Source of all values: a machine-learned model estimating the named method's output, not calculations or measurements. Some random noise has been added.

We report the estimated HSE06 binding energy (positive if they attract) (between neutral defects) for W on Si's site next to interstitial Nb in ZrSiO4 (I41/amd) as 4.05 eV.
Estimated HSE06 complex binding energy (isolated defects minus complex) for neutral pair from neutral constituents for the Se_O–Ni_Be complex in wurtzite BeO: 1.63 eV.
The estimated HSE06 prediction for the binding energy (positive if they attract) (between neutral defects) of hydrogen at an interstitial site neighboring silver at an interstitial site in cubic Sc2O3 is 0.0 eV.
The estimated HSE06 value of the neutral complex binding energy for 1L-MoSe$_{2}$ containing the niobium adatom and calcium occupying one Mo site as nearest neighbours is about 1.9 eV.
With the estimated HSE06 functional, the E_bind (neutral pair from neutral constituents, positive = bound) for the O_i–Sc_i center in rhombohedral perovskite LAO works out to 5.0 eV.
With estimated HSE06, the pair binding energy (positive if bound) for neutral defects for an Ag interstitial paired with a Nb dopant on a Ca site (Ag_i–Nb_Ca) in CaF2 (calcium fluoride) (No. 225) is 0.04 eV.
